Surrogate-model predictions

Task: estimate the ML-predicted r2SCAN+rVV10 result for Fm-3m Pt(110) on P63/mmc Mg(10-11).
Answer: separation work 4.26 J m-2

Task: estimate the ML-predicted r2SCAN+rVV10 result for the Sc2S3 (001)/NaI (110) interface.
Answer: separation work 0.47 J m-2

Task: estimate the ML-predicted r2SCAN+rVV10 result for the Ni3Sn4 (100)/Ta2Ni (101) interface.
Answer: separation work 4 J m-2

Q: What does ML-predicted r2SCAN+rVV10 give for a CuZn (110) coating on CaMoO4 (001) (scheelite type) (remark: this method failed a lab check: a work of adhesion's change between two substrates)?
A: The ideal work of separation (W_sep) is 0.49 J m-2.

Q: What does ML-predicted r2SCAN+rVV10 give for the Pd7Se2 (001)/Ba3SiO5 (110) interface (remark: this method failed a lab check: work of separation)?
A: The separation work is 1.54 J m-2.

Task: estimate the ML-predicted r2SCAN+rVV10 result for a Cd (0001) coating on WO2 (100) (tugarinovite type) (remark: this method has passed no lab check, and failed one on pairs that react).
Answer: ideal work of separation (W_sep) 0.77 J m-2

Task: estimate the ML-predicted r2SCAN+rVV10 result for the Ag (100)/TaB2 (10-11) interface.
Answer: separation work 2.17 J m-2

Q: What does ML-predicted r2SCAN+rVV10 give for C2/m NbAs2(20-1) on R3m Ga3PO7(11-20) (remark: this method failed a lab check: work of separation)?
A: The separation work is 1.57 J m-2.

Task: estimate the ML-predicted r2SCAN+rVV10 result for the ScRh3 (100)/TaB2 (10-12) interface.
Answer: separation work 5.22 J m-2

Q: What does ML-predicted r2SCAN+rVV10 give for the TaSb2 (10-1)/Ti5Al2C3 (0001) interface?
A: The separation work is 2.77 J m-2.

Q: What does ML-predicted r2SCAN+rVV10 give for the YbPd (111)/Nb3Pt (111) interface?
A: The separation work is 3.33 J m-2.

Task: estimate the ML-predicted r2SCAN+rVV10 result for the LiBr (100)/TlInS2 (0001) interface.
Answer: separation work 0.2 J m-2

Task: estimate the ML-predicted r2SCAN+rVV10 result for the ScS (100)/Tm2O2S (0001) interface (remark: this method failed a lab check: work of separation).
Answer: separation work 1.65 J m-2

Q: What does ML-predicted r2SCAN+rVV10 give for Fm-3m CoSi2(110) on Pm-3m ScRh3(110)?
A: The separation work is 4.41 J m-2.

Task: estimate the ML-predicted r2SCAN+rVV10 result for a CoAl (110) coating on Si-terminated CoSi (111) (FeSi type) (remark: this method has passed no lab check, and failed one on pairs that react).
Answer: ideal work of separation (W_sep) 3.74 J m-2

Q: What does ML-predicted r2SCAN+rVV10 give for Fm-3m Ag(110) on Pnma ZrPtGe(101)?
A: The separation work is 2.12 J m-2.

Q: What does ML-predicted r2SCAN+rVV10 give for P6/mmm YCo5(10-10) on R-3m Y2C(10-14)?
A: The separation work is 3.36 J m-2.

Task: estimate the ML-predicted r2SCAN+rVV10 result for a Ca (111) coating on VSi-terminated V3Si (001) (A15 type) (remark: this method has passed no lab check, and failed one on pairs that react).
Answer: ideal work of separation (W_sep) 2.39 J m-2

Task: estimate the ML-predicted r2SCAN+rVV10 result for the Y2BiO2 (001)/K (110) interface.
Answer: separation work 1.14 J m-2

Q: What does ML-predicted r2SCAN+rVV10 give for the AgAlSe2 (101)/Cs2Se3 (110) interface?
A: The separation work is 0.53 J m-2.

Task: estimate the ML-predicted r2SCAN+rVV10 result for P-6m2 WN(10-10) on Fm-3m K2Te(111) (remark: this method failed a lab check: work of separation).
Answer: separation work 0.38 J m-2

Q: What does ML-predicted r2SCAN+rVV10 give for the FeCo (110)/cubic SrZrO3 (100) interface (remark: this method failed a lab check: work of separation)?
A: The separation work is 1.37 J m-2.

Q: What does ML-predicted r2SCAN+rVV10 give for the NbRh3 (110)/Bi2Te3 (0001) interface (remark: this method failed a lab check: work of separation)?
A: The separation work is 2.15 J m-2.

Task: estimate the ML-predicted r2SCAN+rVV10 result for the KMgF3 (110)/CaI2 (0001) interface.
Answer: separation work 0.22 J m-2

Q: What does ML-predicted r2SCAN+rVV10 give for a RuAl (110) coating on Si-terminated Mo5Si3 (110) (W5Si3 type) (remark: this method has passed no lab check, and failed one on pairs that react)?
A: The ideal work of separation (W_sep) is 3.96 J m-2.

Q: What does ML-predicted r2SCAN+rVV10 give for Pm-3m FeCo(110) on R-3m RbDyO2(10-11) (remark: this method failed a lab check: work of separation)?
A: The separation work is 0.62 J m-2.

Task: estimate the ML-predicted r2SCAN+rVV10 result for the TaRu (101)/Pr2O2Te (101) interface (remark: this method failed a lab check: work of separation).
Answer: separation work 1.48 J m-2

Q: What does ML-predicted r2SCAN+rVV10 give for P42/mbc SeO2(100) on Pna21 CdP2(100)?
A: The separation work is 0.47 J m-2.

Q: What does ML-predicted r2SCAN+rVV10 give for the NbAu2 (11-20)/AlInAs2 (001) [zincblende (100)] interface (remark: this method failed a lab check: work of separation)?
A: The separation work is 1.71 J m-2.

Task: estimate the ML-predicted r2SCAN+rVV10 result for the Y2C3 (100)/NaCl (100) interface (remark: this method failed a lab check: work of separation).
Answer: separation work 0.51 J m-2

Task: estimate the ML-predicted r2SCAN+rVV10 result for the CuAu3 (111)/Ta2O5 (100) interface (remark: this method failed a lab check: work of separation).
Answer: separation work 0.85 J m-2

Q: What does ML-predicted r2SCAN+rVV10 give for the Sr2Si (001)/La2O2S (01-11) interface?
A: The separation work is 0.66 J m-2.